Estimates, from a fitted model

ML-estimated formation energy [eV/atom]
FeI3 (R-3), -0.29
BO2, -1.97
Gd5O9, -3.55
Cu2TlYSr2O7, -2.16
Cr6MgSe9S, -0.80
Ge2.55Si0.45N4, -0.39
CaNb2V2O10.4Se0.6, -2.69
Ga2EuBr8, -1.44
HfSrNCl3, -2.26
AlHS2, -0.90
Zr2Zn, -0.22
Co2NAu, 0.04
BrHO2, -0.23
PbCoF6, -2.13
SmOF, -4.18
Eu2SrCuO5, -2.79
LiClO3, -0.78
Fe2Mg3F12, -3.22
P6O11, -2.15
Mg0.3Zn0.7F2, -3.02
Sn3Ba2H16, -0.07
BaNb2, 0.17
Sn3I5, -0.48
KCu2O2, -1.07